Neural-network predictions for possibly hypothetical materials

With an ML model of a dielectric-dependent hybrid + SOC, we obtain for the junction between β-(AlxGa1−x)2O3 (x = 0.375) and β-Al1.25In0.25Ga0.5O3, (001) orientation, at the in-plane lattice constant of β-AlIn0.25Ga0.75O3 (remark: this method failed a lab check) a band offset VBM(β-Al0.75Ga1.25O3) − VBM(β-Al1.25In0.25Ga0.5O3) of 0.16 eV.

With ML-r²SCAN+U, we obtain for Bi12MnO20 (space group C2) (at 300 K) a lattice thermal conductivity κ_pure of isotopically pure material of 0.92 W/(m·K).

Calculations on the (11-1) surface of SrCa3Au (space group P21/m) with ML-r2SCAN yield a WF of 2.70 eV.

Calculations on the BaRa2Mn3Se3O18(100) surface (space group P-43m, no. 215) with an ML model of the study of adsorption in HSE06+D4 (starting from r²SCAN+rVV10's structures) yield an adsorption energy ΔE_S calculated with HSE06+D4 of 0.14 eV.

Calculations on crystalline W3HfN4 on amorphous SiO2 with ML-r2SCAN (remark: a learned potential made the glass; this method failed a lab check) yield an EWF of 4.60 eV.

Calculations on glassy TiO2-BaO (32 mol% BaO, balance TiO2) with ML-r²SCAN+rVV10 (remark: a learned potential made the glass) yield a formation energy of -3.38 eV/atom.

Calculations on melt-quenched amorphous Co89Al11 with ML-r2SCAN (remark: a learned potential made the glass) yield a formation energy of 0.02 eV/atom.

Calculations on the LaCoPN(001) surface (space group P4/nmm, no. 129) with ML-r2SCAN yield a WF of 2.01 eV.

With ML-r2SCAN, we obtain for the Sr3LaSi8(100) surface (space group P-4m2, no. 115) a γ_surf of 0.70 J m-2.

Calculations on Pb2Zr7O16 (space group R-3, no. 148) with ML-HSE06 yield a static dielectric constant κ of 33.7.

With ML-r2SCAN, we obtain for paired Ni-on-Ga and Ga-on-Ni antisites in NiGa (space group Pm-3m, no. 221) (charge: 0) a close anti-site pair energy of 1.56 eV.

Calculations on glassy Hf0.52Si0.27Ti0.21O2 with ML-r²SCAN+rVV10 (remark: a learned potential made the glass) yield an elastic modulus (E) of 113 GPa.

With ML-r²SCAN+rVV10 with HSE06 band edges, we obtain for P6/mmm NbB2(10-11) on P63/mmc WSe2(0001) (remark: this method failed a lab check) an n-SBH of 0.42 eV.

With ML-r2SCAN, we obtain for the neutral zirconium vacancy in ZrTa2Zn (space group F-43m, no. 216) (Zr-rich growth conditions) a defect formation enthalpy ΔH_f of 1.67 eV.

With ML-r2SCAN, we obtain for the ZnAl2SiN4(102) surface (space group I-42m, no. 121) an IP of 5.41 eV.

Calculations on Fe2LaIrO6 (space group P21/c) with ML-HSE06 yield a predicted electronic band gap of 1.88 eV.

Calculations on amorphous Al0.5Hf0.5O1.07N0.46 on a GaN substrate with ML-r²SCAN with hybrid band edges (remark: a learned potential made the glass; this method failed a lab check) yield a conduction band offset (CBO, Al0.5Hf0.5O1.07N0.46 relative to GaN) of 1.51 eV.

With ML-HSE06, we obtain for the boron vacancy in BAs (boron arsenide) (space group P63mc, no. 186) (remark: further charges may be stable) an acceptor level (0/-) above E_v of 0.39 eV.

With ML-r²SCAN+rVV10, we obtain for the Mo2FeBr10 homobilayer (remark: this method failed a lab check) a work of adhesion (W_ad) of 0.224 J m-2.

With ML-HSEsol, we obtain for Co2Si3Se (space group P21, no. 4) a predicted electronic band gap of 0.33 eV.

Calculations on K5AuSb2 (space group R-3m, no. 166) with ML-r²SCAN+rVV10 yield a predicted electronic band gap of 1.29 eV.

Calculations on the Ra4ZrO6(01-12) surface (space group R-3c, no. 167) with ML-r2SCAN yield a γ_surf of 0.66 J m-2.

Calculations on the Pd(111)–1L-PbI2 interface with ML-r²SCAN+rVV10 with HSE06 band edges (remark: this method failed a lab check) yield an n-SBH of 0.66 eV.

Calculations on glassy ZnO-SnO2-MgO (36 mol% SnO2 and 20 mol% MgO, balance ZnO) with ML-r2SCAN (remark: a learned potential made the glass) yield an ε(0) of 13.7.